# Estimates from a network trained on simulations for real and hypothetical materials (not calculations)

ML-HSE06 gives the monoclinic BiSb3S6(10-1) surface (P21/m, No. 11) (from the bulk band edges) an ionization potential (IP) of 5.62 eV. ML-r²SCAN gives orthorhombic Al2IrGa (Cmcm, No. 63) a shear modulus G of 54 GPa. ML-r²SCAN predicts that AlZn10CoAgAu (Imma) has an orientation-averaged linear expansion coefficient α(300 K) of 18.5 ppm/°C. ML-r2SCAN+rVV10 predicts that tetragonal AlLaN2 (P4/nmm, No. 129) has a bulk modulus of 159 GPa. ML-r²SCAN gives MnNi2AuPt (P21/m) a plasma energy of 4.33 eV. ML-r²SCAN gives Zr44Ni39Al17 metallic glass (remark: a learned potential made the glass; the modulus is about 15% above a fully relaxed glass's) a Young's modulus of 98 GPa. ML-r2SCAN+rVV10 with HSE06 band edges predicts that Pm-3m ZrIr3(100) on P63/mmc BaNiO3(11-20) (remark: this method failed a lab check) has an electron Schottky barrier of 0.41 eV. ML-r2SCAN+rVV10 gives monoclinic MnZn2Te3 (Cc, No. 9) an effective mass (holes) of 0.87 m_0. ML-r²SCAN gives orthorhombic Cu3O6S (Cmc21, No. 36) a predicted band gap Eg of 0.92 eV. ML-r²SCAN gives rhombohedral Ni4SmB (R-3m, No. 166) (remark: 4f levels left out) a predicted band gap Eg of 0.00 eV. ML-r2SCAN+rVV10 with HSE06 band edges predicts that the yttrium orthoaluminate (001)/lead(001) interface has an electron Schottky barrier of 3.47 eV. ML-r2SCAN+rVV10 predicts that the P2S2O bilayer (remark: this method failed a lab check) has an interlayer separation energy of 0.236 J/m². ML-HSE06 on a learned potential's paths gives vacancy-mediated oxygen self-diffusion in hexagonal MgO (P63mc, No. 186) (ion charge: -2, path: the easiest) an E_mig of 1.71 eV. ML-r2SCAN on a learned potential's paths predicts that vacancy-mediated nitrogen self-diffusion in monoclinic Ti5C4N (C2/m, No. 12) (path: the easiest) has an E_mig of 4.49 eV. ML-r2SCAN+rVV10 predicts that cubic PbNa2Cl6 (Fm-3m, No. 225) has an E_f of -1.42 eV atom⁻¹. an ML model of a dielectric-dependent hybrid + SOC gives the β-Al0.75In0.5Ga0.75O3–β-(Al0.75In0.25)2O3 heterointerface, coherently strained to (010)-oriented β-Al0.5In0.25Ga1.25O3 (remark: this method failed a lab check) a barrier height for electrons going from β-Al0.75In0.5Ga0.75O3 to β-Al1.5In0.5O3 of 0.86 eV. ML-r²SCAN gives orthorhombic ordered Hf1.5Zr0.5Si (Fmm2, No. 42) a plasma energy of 3.60 eV. ML-r2SCAN with HSE06 band edges predicts that pentatungsten trisilicide/silicon(110), with interfacial Au (remark: this method failed a lab check) has an electron Schottky barrier of 0.62 eV. ML-r²SCAN gives the monoclinic ZnK2S2(010) surface (Cc, No. 9) (from the bulk band edges) an ionization potential (IP) of 3.86 eV. ML-r2SCAN+rVV10 with HSE06 band edges predicts that a scandium-for-silver substitution in orthorhombic NbAg3Se2S2 (Cmm2, No. 35) (remark: further charges may be stable) has a trap level Et − Ev (+1/0) of 1.00 eV. ML-r²SCAN predicts that PbNaScSe2S (Cmcm) has an effective mass (holes) of 0.61 m_0. ML-r²SCAN predicts that a neutral missing lithium atom in monoclinic Li6YB3O9 (P21/c, No. 14) (lithium chemical potential at its upper limit) has a formation enthalpy of 5.10 eV. ML-r²SCAN gives rhombohedral AlGaRu2Sr (R3, No. 146) a bulk modulus of 92 GPa. ML-r²SCAN gives Sr at infinite dilution in bcc Ta a heat of solution ΔH_sol from the pure element of 4.22 eV. ML-r²SCAN predicts that orthorhombic Pt12NiCu2ZrLa4 (Cmmm, No. 65) has an E_f of -0.95 eV atom⁻¹. ML-r²SCAN predicts that the orthorhombic W10Rh5Co3Ga2(110) surface (Immm, No. 71) has an electron work function of 4.67 eV. ML-r²SCAN predicts that triclinic C5H5CoN5O3 (P-1, No. 2) has a static dielectric constant κ of 4.85. an ML model of a dielectric-dependent hybrid + SOC gives the potassium niobate–silver niobate heterointerface, coherently strained to (001)-oriented SrSn0.75Ti0.25O3 (remark: this method failed a lab check) a barrier height for holes going from KNbO3 to AgNbO3 of -0.61 eV. ML-r2SCAN+U predicts that the (111) surface of FeAsO4 (Cmcm) (from the bulk band edges) has an ionization potential (IP) of 8.33 eV. ML-r2SCAN+rVV10 predicts that triclinic Nb2SiTe4 (P-1, No. 2) has a shear modulus G of 26.3 GPa. ML-r²SCAN gives monoclinic Hf7Co2O15 (P21/m, No. 11) a bulk modulus of 189 GPa. ML-r²SCAN predicts that a-Ga0.96La0.04O1.245N0.17 (remark: a learned potential made the glass) has a formation energy per atom (ΔEf) of -2.11 eV atom⁻¹.